Estimates from a network trained on simulations for materials that may not exist

CsNb(PO4)2 (space group P-3); ML-r²SCAN; electron mass (in the ab plane): 1.86 m_e
La4Mg40Ge3Rh6Pb2 (space group C2/m); ML-r²SCAN; lowest plasmon: 12.0 eV